| Crystal | Space group | Case | Theory | Ionization energy [eV] |
|---|---|---|---|---|
| MnAlCrS$_{4}$ | P$\bar{1}$ | (02$\bar{1}$) surface plane, from the bulk band edges | ML-HSE06 hybrid DFT | 6.23 |
| RbIn4As3Te2 | P-4m2 | (112) surface, from the bulk band edges | ML-HSE06 hybrid DFT | 4.87 |
| lanthanum tungsten nitride (LaWN$_{3}$) | P2$_{1}$/m | (100) surface plane, from the bulk band edges | ML-r2SCAN meta-GGA | 4.53 |
| BeGeP2 | P1 | (1-10) surface, from the bulk band edges | ML-HSE06 hybrid DFT | 5.65 |
| RbAcSe2 | R-3m | (0001) surface, from the bulk band edges | ML-HSE06 hybrid DFT | 2.69 |
| KSrBiTeO$_{6}$ | Pc | (100) surface plane, from the bulk band edges | ML-r2SCAN meta-GGA | 4.61 |
| calcium orthostannate (Ca$_{2}$SnO$_{4}$) | P4$_{2}$/ncm | (001) surface plane, from the bulk band edges | ML-HSE06 hybrid DFT | 5.84 |
| BaCaGe | Pnma | (101) surface plane, from the bulk band edges | ML-r2SCAN meta-GGA | 2.46 |